Estimated by a model fitted to DFT

4H-SiC (space group P6₃mc, no. 186), S–Cl defect pair (SC–ClC) | surrogate HSE06 (remark: shallow levels aren't counted) | ε(5+/4+) − Ev 1.02 eV
zincblende GaP (space group F-43m, no. 216), Mn–B defect pair (MnGa–BGa) | ML-predicted HSE06 (remark: shallow levels aren't counted) | acceptor ionization energy (0/-) 0.6 eV
beta-Ga₂O₃, N–Mo defect pair (NO–MoGa) | ML-predicted HSE06 (remark: shallow levels aren't counted) | ε(+/0) − Ev 2.61 eV
zircon (ZrSiO₄), W–C defect pair (WSi–CO) | estimated HSE06 (remark: shallow levels aren't counted) | ε(6+/4+) − Ev 1.64 eV